Estimated by a model fitted to DFT

According to ML-estimated r2SCAN+rVV10, hexagonal Ti(0001) on an orthorhombic OsAs2(101) substrate (remark: this method failed a lab check: work of separation) has a separation work of 4.48 J/m².

At the ML-estimated r2SCAN+rVV10 level, cubic HfN(100) on a tetragonal Ba4Sb2O(001) substrate (remark: this method failed a lab check: work of separation) shows a separation work of 0.78 J/m².

At the ML-estimated r2SCAN+rVV10 level, orthorhombic Y3Ge5(001) on a tetragonal TaP(001) substrate shows a separation work of 3.56 J/m².

At the ML-estimated r2SCAN+rVV10 level, cubic MgAu(111) on a tetragonal Sr4P2O(101) substrate (remark: this method failed a lab check: work of separation) shows a separation work of 1.37 J/m².

According to ML-estimated r2SCAN+rVV10, hexagonal InN(11-20) on a defect chalcopyrite ZnAl2Te4(100) substrate has a separation work of 0.48 J/m².

According to ML-estimated r2SCAN+rVV10, P-6m2 WN(0001) on P63/mmc Be(10-11) has a separation work of 5.51 J/m².

According to ML-estimated r2SCAN+rVV10, the interface between Fe(110) and orthorhombic perovskite-type CaSnO3(001) (remark: this method failed a lab check: a work of adhesion's change between two substrates) has an ideal work of separation (W_sep) of 2.44 J/m².

According to ML-estimated r2SCAN+rVV10, the interface between Ba(110) and anti-anatase-type Mo2N(101) (remark: this method has passed no lab check, and failed one on pairs that react) has an ideal work of separation (W_sep) of 2.37 J/m².

According to ML-estimated r2SCAN+rVV10, hexagonal Sr(0001) on an orthorhombic VB(010) substrate has a separation work of 2.2 J/m².

At the ML-estimated r2SCAN+rVV10 level, tetragonal Fe2B(101) on a β-YSF(0001) substrate (remark: this method failed a lab check: work of separation) shows a separation work of 0.74 J/m².

According to ML-estimated r2SCAN+rVV10, rhombohedral Ni3Se2(01-12) on a cubic LaPd3(111) substrate has a separation work of 1.54 J/m².

At the ML-estimated r2SCAN+rVV10 level, orthorhombic Zr3AlN(001) on a cubic CeO2(111) substrate (remark: this method failed a lab check: work of separation) shows a separation work of 2.82 J/m².

At the ML-estimated r2SCAN+rVV10 level, monoclinic NbSb2(10-1) on a rhombohedral MoB2(01-12) substrate shows a separation work of 1.98 J/m².

According to ML-estimated r2SCAN+rVV10, rhombohedral GeTe(11-20) on an orthorhombic Sr2Nb2O7(010) substrate has a separation work of 0.35 J/m².

At the ML-estimated r2SCAN+rVV10 level, C40 NbGe2(10-10) on a cubic Mo3Si(100) substrate shows a separation work of 4.27 J/m².

According to ML-estimated r2SCAN+rVV10, trigonal Co2AlSi2(11-20) on a monoclinic NbAs2(20-1) substrate has a separation work of 2.33 J/m².